Task: estimate the ML-r2SCAN meta-GGA result for CuAgPt18O4 (P4/mmm).
Answer: R(450 nm) 60 %

Q: What does ML-HSE06 hybrid DFT give for NaCs2As (P6_3/mmc)?
A: The real part of the refractive index is 2.5.